Learned estimates of DFT results (not simulated directly)

ML-r2SCAN+rVV10 with HSE06 band edges gives a film of Ni(111) on PbWO4(101) an E_c − E_F at the interface of 2.0 eV.

ML-r2SCAN+rVV10 with HSE06 band edges gives a film of Ir(111) on PbF2(110) an E_c − E_F at the interface of 2.9 eV.

ML-r2SCAN+rVV10 with HSE06 band edges gives a film of CoAl(110) on CeO2(110) an E_c − E_F at the interface of 0.7 eV.

ML-r2SCAN+rVV10 with HSE06 band edges gives a film of Zr(0001) on Hf-terminated SrHfO3(101) an E_c − E_F at the interface of 1.6 eV.

ML-r2SCAN+rVV10 with HSE06 band edges gives a film of Tl(0001) on Si2N2O(010) an E_c − E_F at the interface of 4.1 eV.

ML-r2SCAN+rVV10 with HSE06 band edges predicts that a film of Au(111) on MgTiO3(0001) has an E_c − E_F at the interface of 3.3 eV.

ML-r2SCAN+rVV10 with HSE06 band edges gives Os(0001) on SiC(110) (zinc blende structure) an E_c − E_F at the interface of 0.8 eV.

ML-r2SCAN+rVV10 with HSE06 band edges predicts that Sn(100) on AlN(10−10) (wurtzite structure) has an E_c − E_F at the interface of 2.6 eV.

ML-r2SCAN+rVV10 with HSE06 band edges predicts that a film of Na(110) on La2SiO5(100) has an E_c − E_F at the interface of 1.5 eV.

ML-r2SCAN+rVV10 with HSE06 band edges gives a film of In(101) on YF3(010) an E_c − E_F at the interface of 3.4 eV.

ML-r2SCAN+rVV10 with HSE06 band edges gives Ag(001) on KBr(110) (rock salt structure) an E_c − E_F at the interface of 2.2 eV.

ML-r2SCAN+rVV10 with HSE06 band edges gives Nb(110) on LiAlO2(100) (γ-LiAlO2 structure) an E_c − E_F at the interface of 1.9 eV.

ML-r2SCAN+rVV10 with HSE06 band edges predicts that a film of W(110) on SrMoO4(001) has an E_c − E_F at the interface of 0.8 eV.

ML-r2SCAN+rVV10 with HSE06 band edges predicts that a film of Zn(0001) on Zr-terminated CaZrO3(010) has an E_c − E_F at the interface of 2.1 eV.

ML-r2SCAN+rVV10 with HSE06 band edges predicts that Au(111) on Zr-ended CaZrO3(010) (orthorhombic perovskite structure) has an E_c − E_F at the interface of 3.0 eV.

ML-r2SCAN+rVV10 with HSE06 band edges predicts that a film of Sn(100) on BaWO4(101) has an E_c − E_F at the interface of 2.8 eV.